Surrogate-model predictions

We ran estimated HSE06 on a complex of substitutional Br on the O sublattice and a N_i interstitial in α-quartz GeO2 (space group P3121) and found that its binding energy, neutral complex from neutral partners is 2.89 eV.
We ran surrogate HSE06 on a complex of N substituting for S and a Cu_i interstitial in bulk 2H-MoS2 and found that its binding energy (attraction positive) for N_S(-1) + Cu_i(+1) → N_S–Cu_i(0) is 1.18 eV.
When the nearest-neighbour configuration of the B-on-Al substitution and Na on the Al sublattice in wurtzite AlN (space group P63mc) is calculated with surrogate HSE06 (remark: shallow levels aren't counted), the E(0/-1) − E_VBM is 1.25 eV.
When Ag on the In sublattice adjacent to an empty O lattice site in bixbyite In2O3 (space group Ia-3) is calculated with ML-predicted HSE06 (remark: shallow levels aren't counted), the thermodynamic charge transition level (+2/+1) from the valence band is 0.39 eV.
We ran estimated HSE06 on the Be_Hf-V_Hf pair in HfO2 (space group Pca21) (remark: shallow levels aren't counted) and found that its -1/-2 thermodynamic level (from VBM) is 1.74 eV.
When B on the Si sublattice as a nearest neighbour of an interstitial O atom in 3C-SiC (space group F-43m) is calculated with ML-estimated HSE06 (remark: shallow levels aren't counted), the ε(0/-1) referenced to the valence band edge is 1.14 eV.
When an extra, interstitial Fe atom beside Hf substituting for Al in zinc-blende AlAs (space group F-43m) is calculated with ML-HSE06, the reaction energy gain for Hf_Al(0) + Fe_i(0) → Hf_Al–Fe_i(0) is 0.38 eV.
We ran ML-HSE06 on Be substituting for Ga and the Sr_Ga substitutional defect side by side in wurtzite GaN and found that its binding energy (positive if they attract) (between neutral defects) is 1.27 eV.